Output of a DFT surrogate (not first-principles results):

When ZrRuTe (P4/nmm) is calculated with ML-DFT (r2SCAN), the bulk modulus is 98 GPa.